Compound	Space group	System	Theory	Remark	Result
MnFe2TiO6	R3	at 300 K	ML-r2SCAN	-	κ$_L$ (isotopically pure) 7.9 W m⁻¹ K⁻¹
MgMn$_2$Sb$_2$(20$\bar{2}$1) surface	P$\bar{3}$m1	-	ML-r2SCAN	-	VBM depth below vacuum 4.36 eV
Ga3B5N8	Fdd2	-	ML-r2SCAN	-	κ$_L$ (avg., isotopically pure, 300 K, r2SCAN-BTE) 44 W m⁻¹ K⁻¹
C$_{17}$H$_{11}$CoN$_3$O$_4$	Pc	-	ML-HSE06	without LO-TO splitting	top zone-centre optical mode 3380 cm-1
CaAl$_2$HfO$_6$(001) surface	I4$_1$/a	from the bulk band edges	ML-r2SCAN	-	VBM depth below vacuum 7.23 eV
ZnAl$_{10}$O$_{16}$	R3m	substitutional indium on the zinc site	ML-HSE06	further charges may be stable	trap level E$_t$ − E$_v$ (0/1−) 6.15 eV
Hg$_2$CdBeS$_4$	I$\bar{4}$2m	substitutional vanadium on the beryllium site	ML-HSE06	further charges may be stable	trap level E$_t$ − E$_v$ (1+/0) 1.63 eV
Re$_4$P$_3$	P4mm	-	ML-r2SCAN	-	formation enthalpy -0.22 eV atom⁻¹
BL SrHSe$_3$	-	-	ML-r2SCAN+rVV10	this method failed a lab check	W$_{sep}$ 0.332 J/m²
amorphous In35Li33Zr28Si4 oxide	-	-	ML-r2SCAN+rVV10	a learned potential made the glass	Young's modulus E 103 GPa
YTe$_2$(100) surface	P4/nmm	-	ML-r2SCAN+rVV10	-	surface energy σ 0.54 J/m²
In$_x$Ga$_{1-x}$As (x = 0.125)/In$_{0.0625}$Al$_{0.3125}$Ga$_{0.625}$P heterojunction, coherently strained to (110)-oriented GaAs	-	-	ML-HSE06 + spin-orbit coupling	this method failed a lab check	valence band discontinuity ΔE$_v$ (positive if higher in In$_{0.125}$Ga$_{0.875}$As) 0.60 eV
Os$_3$NbC$_2$	Pmn2$_1$	-	ML-PBEsol	-	estimated E$_g$ 0.00 eV
amorphous Si-Ca-Ba-O (cation ratio Si:Ca:Ba = 66:24:10)	-	-	ML-r2SCAN+rVV10	a learned potential made the glass	ρ 2.94 g cm⁻³
LaMg$_5$Pd$_2$	Immm	neutral magnesium vacancy, magnesium chemical potential at its upper limit	ML-r2SCAN	-	E$_{form}$ 1.22 eV
dysprosium disulfide(101) surface	P4/nmm	-	ML-PBEsol	-	work function Φ 4.92 eV
Ba$_4$CuP$_2$Au$_2$	P$\bar{3}$	neutral copper vacancy, copper chemical potential at its upper limit	ML-r2SCAN+rVV10	-	E$_{form}$ 0.36 eV
RbDyMgTe$_3$	Cmcm	-	ML-r2SCAN+rVV10	without LO-TO splitting	top zone-centre optical mode 276 cm-1
Lu$_3$Ga$_5$O$_{12}$ garnet	-	neutral gallium vacancy, gallium chemical potential at its upper limit	ML-r2SCAN	-	E$_{form}$ 8.87 eV
NaCeO$_2$	P2$_1$/c	-	ML-r2SCAN+U and HSE06	-	static dielectric constant ε$_0$ 16.9
Sc3Os on amorphous SiO2	-	-	ML-r2SCAN	a learned potential made the glass	unrelaxed work of adhesion 2.99 J/m²
amorphous Al-Si-Sr-O (cation ratio Al:Si:Sr = 50:34:16)	-	-	ML-r2SCAN with HSE06's shift	a learned potential made the glass; this method failed a lab check	estimated optical band gap E$_g$ from the Tauc plot 6.09 eV
HgS$_2$	P$\bar{3}$m1	-	ML-HSE06	-	ion-clamped dielectric constant 9.1
Bi$_3$Pb–a-SiO$_2$ interface	-	-	ML-r2SCAN	a learned potential made the glass; this method failed a lab check	EWF 3.96 eV